Estimates from a network trained on simulations for materials that may not exist (not calculations)

Pa5Ni4In in P4/m, (121) surface / ML-DFT (r2SCAN) / average surface stress (fxx + fyy)/2 (positive in tension) 1.90 N/m
monoclinic S5Se in C2/m, (21-1) slab / ML-DFT (r2SCAN) / average surface stress (fxx + fyy)/2 (positive in tension) -0.01 N/m
HoCo3Cu2 in P6/mmm, (10-11) surface / ML-DFT (r2SCAN) / average surface stress (fxx + fyy)/2 (positive in tension) 1.18 N/m
AgAl4O8 in I4/m, (100) surface / ML-DFT (r2SCAN) / average surface stress (fxx + fyy)/2 (positive in tension) 1.29 N/m
tetragonal neodymium oxytelluride in I4/mmm, (101) slab / ML-DFT (r2SCAN) / average surface stress (fxx + fyy)/2 (positive in tension) 0.34 N/m
orthorhombic PtZn2 in Pnma, (001) slab / ML-DFT (r2SCAN) / average surface stress (fxx + fyy)/2 (positive in tension) 1.21 N/m
AlIr2SnP in P4/nmm, (203) surface / ML-DFT (r2SCAN) / average surface stress (fxx + fyy)/2 (positive in tension) 1.38 N/m
hexagonal cesium phosphate in P63, (10-10) slab / ML-DFT (r2SCAN) / average surface stress (fxx + fyy)/2 (positive in tension) 0.35 N/m
trigonal promethium oxide in P-3m1, (01-12) slab / ML-DFT (r2SCAN) / average surface stress (fxx + fyy)/2 (positive in tension) 1.47 N/m
orthorhombic NiAuCa in Pnma, (100) slab / ML-DFT (r2SCAN) / average surface stress (fxx + fyy)/2 (positive in tension) 1.16 N/m
monoclinic LSO in P21/c, (001) slab / ML-DFT (r2SCAN) / average surface stress (fxx + fyy)/2 (positive in tension) 1.38 N/m
monoclinic In5CsS8 in C2/m, (10-1) slab / ML-DFT (r2SCAN) / average surface stress (fxx + fyy)/2 (positive in tension) 0.31 N/m
Ca5Fe3 in I4/mcm, (001) surface / ML-DFT (r2SCAN) / average surface stress (fxx + fyy)/2 (positive in tension) 0.26 N/m
monoclinic Ni3P2 in C2/m, (001) slab / ML-DFT (r2SCAN) / average surface stress (fxx + fyy)/2 (positive in tension) 1.42 N/m
cubic Ni7Mn in Fm-3m, (211) slab / ML-DFT (r2SCAN) / average surface stress (fxx + fyy)/2 (positive in tension) 1.98 N/m
hexagonal Ga2CuHf6 in P-62m, (10-10) slab / ML-DFT (r2SCAN) / average surface stress (fxx + fyy)/2 (positive in tension) 1.60 N/m
orthorhombic EuGe in Cmcm, (010) slab / ML-DFT (r2SCAN) / average surface stress (fxx + fyy)/2 (positive in tension) 0.62 N/m
orthorhombic BeSr2P2 in Cmc21, (130) slab / ML-DFT (r2SCAN) / average surface stress (fxx + fyy)/2 (positive in tension) 0.50 N/m
trigonal cadmium sulfide in P3221, (10-10) slab / ML-r²SCAN+rVV10 / average surface stress (fxx + fyy)/2 (positive in tension) -0.07 N/m
hexagonal Si2BMo4Ru2 in P6/mmm, (10-12) slab / ML-DFT (r2SCAN) / average surface stress (fxx + fyy)/2 (positive in tension) 2.73 N/m
BiLuS3 in P21/m, (10-1) surface / ML-r²SCAN+rVV10 / average surface stress (fxx + fyy)/2 (positive in tension) 0.41 N/m
Sc3Au3Pd in Pnma, (100) surface / ML-DFT (r2SCAN) / average surface stress (fxx + fyy)/2 (positive in tension) 0.78 N/m
rhombohedral CeBaSb2 in R-3m, (0001) slab / ML-r²SCAN+rVV10 / average surface stress (fxx + fyy)/2 (positive in tension) -0.13 N/m
tetragonal Fe2ScSi2 in I4/mmm, (101) slab / ML-DFT (r2SCAN) / average surface stress (fxx + fyy)/2 (positive in tension) -0.34 N/m